Estimates, from a fitted model

Table. ML-estimated bulk modulus [gigapascals].
MgIr₃Ge is 209
FeSbTe is 86
Mg₀.₆₆Fe₀.₃₄O (Fm-3m) is 159
ScTbF₆ is 63
La₆Sb₇ is 66
GdCoO₃ is 177
Bi₆SO₁₂ is 60
Al2Ag4O5 is 118